formula, theory, remark, Schottky barrier to the conduction band [eV]
Pt(111) on C(111) (diamond structure), ML-r2SCAN+rVV10 with HSE06 band edges, -, 3.9
CoGa3(100)/Ba2SnO4(001), ML-r2SCAN+rVV10 with HSE06 band edges, this method failed a lab check, 1.0